Estimates for ideal, clean interfaces

Within ML-r²SCAN+rVV10, cubic Fe(110)/zircon-type CaCrO4(110) (remark: this method failed a lab check: work of separation) is found to have an ideal work of separation of 1.7 J/m².
C2/m TaAs2(20-1) on Fm-3m Ir2P(111) was studied in ML-r²SCAN+rVV10, where its ideal work of separation equals 2.7 J/m².
Within ML-r²SCAN+rVV10, hexagonal BaAgP(0001)/cubic Ge(111) is found to have an ideal work of separation of 0.8 J/m².
hexagonal MnBi(10-10)/monoclinic Nb2Se3(10-1) was studied in ML-r²SCAN+rVV10, where its ideal work of separation equals 0.4 J/m².